Approximate values from a learned model for known or invented materials (not calculations)

ML-r²SCAN run on CsYMgTe₃ (P2₁) finished: estimated band-gap energy = 2.18 eV
ML-r2SCAN+rVV10 run on Ta₃N₅(001)/LuIr₂(100) stack (remark: this method failed a lab check) finished: work of separation = 3.34 J/m^2
ML-r2SCAN with HSE06 band edges run on IrSi/GaN(0001) Schottky contact (remark: this method failed a lab check) finished: n-type Schottky barrier = 1.00 eV
ML-r2SCAN+rVV10 with HSE06 band edges run on Rh(001) on NaTaO₃(001) (orthorhombic perovskite structure) finished: n-type Schottky barrier = 0.75 eV
ML-HSE06 with spin–orbit coupling run on InAs/Cd₀.₃₇₅Mg₀.₆₂₅Se₀.₈₁₂₅Te₀.₁₈₇₅ heterojunction on GaSb(001) (remark: this method failed a lab check) finished: band offset CBM(second layer) − CBM(first layer) = 0.98 eV
ML-r2SCAN with HSE06 band edges run on Zn₂Ge₂AsP₃ (C2), v(P) center (remark: further charges may be stable) finished: (+/0) defect level above the top of the valence band = 0.46 eV
ML-r²SCAN run on Lu₅Ge₄ (P4₁2₁2), (Ge_Lu + Lu_Ge) defect complex, charge: 0 finished: E_f (close antisite pair) = 4.69 eV
ML-HSE run on amorphous Si62Sb20Sc18 oxynitride with 5% N (remark: a learned potential made the glass) finished: estimated gap with tail states = 4.45 eV
ML-RPBE run on Si₃P₄(100) surface (P4̄3m) finished: DFT-RPBE adsorption energy E_ads of C = 3.54 eV
ML-r2SCAN with HSE06's shift run on melt-quenched amorphous Zn₀.₇₁Y₀.₂₉O₀.₅₅N₀.₄ (remark: a learned potential made the glass; this method failed a lab check) finished: estimated optical gap E_opt from Tauc extrapolation = 2.40 eV
ML-r²SCAN run on Zr₃Fe₅P₄(101) surface (Pm) finished: specific surface energy = 1.89 J/m^2
ML-r2SCAN+rVV10 run on amorphous Hf79Ba14Al7 oxide (remark: a learned potential made the glass) finished: formation energy = -3.66 eV per atom
ML-r2SCAN+rVV10 run on NaLuP₂S₆ (P1̄) finished: K0 = 29.9 GPa
ML-r²SCAN run on BaCu₂P₂S₆ (P1̄) finished: K0 = 30.9 GPa
ML-r²SCAN run on Zn3V2O8 (Cmce), (010) surface finished: DFT-r2SCAN OOH adsorption energy = 4.41 eV
ML-r2SCAN+rVV10 run on Sr₂BeSb₃As₁₁ (C2) finished: hole effective mass = 0.62 m₀
ML-r²SCAN run on PtCuAgAu (P4mm) finished: E_f = -0.09 eV per atom
ML-r2SCAN+rVV10 run on K₃NbO₄(311̄) surface (C2/m) finished: specific surface energy = 0.46 J/m^2
ML-HSE run on NdAs3O9 (C2221), (110) surface, from the bulk band edges (remark: 4f levels left out) finished: ionization energy = 8.48 eV
ML-r2SCAN+rVV10 with HSE06 band edges run on Mo₂N(100) deposited on InSe(0001) [P6₃/mmc] (remark: this method failed a lab check) finished: n-type Schottky barrier = 0.21 eV
ML-r²SCAN run on TaGe2 on GaAs(001) finished: energy per unit interface area = 1.21 J/m^2
ML-HSE run on KNaMg₂As₂ (P4mm) finished: estimated band-gap energy = 1.77 eV
ML-r²SCAN run on Co5Ni6Pd (Cmmm) finished: unscreened plasma frequency = 6.21 eV
ML-r2SCAN+rVV10 with HSE06 band edges run on Cu₃Au(111) on CaF₂(111) (fluorite structure) finished: n-type Schottky barrier = 4.10 eV
ML-r2SCAN+rVV10 run on KNpTl₃CuCl₁₀ (C2/m) finished: hole effective mass = 5.8 m₀
ML-r²SCAN run on V3Pt on Si(111), with segregated In finished: energy per unit interface area = 0.54 J/m^2
ML-r²SCAN run on Y2Al5AgTe8Se3 (F-43m) finished: conduction-band effective mass = 0.48 m₀
ML-HSE run on cation-ordered wurtzite Zn₃WN₄, Mo(Zn) center (remark: further charges may be stable) finished: (+/0) defect level above the top of the valence band = 2.71 eV
an ML model of the study of adsorption in HSE06 (starting from r2SCAN's structures) run on Sc₆GaN₆(112) surface (I4/mmm) finished: adsorption energy E_ads of OH calculated with the HSE06 hybrid functional = -1.74 eV
ML-r²SCAN run on CaInSn (P6₃mc) finished: K0 = 41.3 GPa
ML-r²SCAN run on Mo₃Si/GaN(101̄0) Schottky contact finished: energy per unit interface area = 2.03 J/m^2
ML-r2SCAN with HSE06 band edges run on Sr₂AgBiS₄ (Fmm2), Li(Sr) center (remark: further charges may be stable) finished: (0/−) defect level above the top of the valence band = 0.03 eV